| compound | symmetry | method | resistivity times mean free path [×10⁻¹⁶ Ω m²] |
|---|---|---|---|
| Au2Ta3C2 | P-3m1, trigonal | ML-r²SCAN | 13.8 |